Calculated results with some random noise added

{"formula": "c-BN", "case": "vacancy-Si pair (Va_N–Si_B)", "xc": "approximate HSE06", "remark": "v_N can rearrange into a lower defect", "association energy for Si_B^+1 + Va_N^-1 ⇌ (Si_B–Va_N)^0 (positive if bound) [eV]": 4.39}
{"formula": "bixbyite In2O3", "sg": "Ia-3", "case": "C on O's site next to Ge on In's site", "xc": "approximate HSE06", "association energy for neutral defects (positive if bound) [eV]": 1.22}
{"formula": "wurtzite GaN", "case": "Mn-Be pair (Mn_Ga–Be_Ga)", "xc": "approximate HSE06", "association energy for E_F = E_v + E_g/2 (positive if bound) [eV]": -0.11}
{"formula": "zinc blende GaAs", "sg": "No. 216", "case": "O-Ga pair (O_As–Ga_As)", "xc": "approximate HSE06", "association energy for neutral defects (positive if bound) [eV]": 1.06}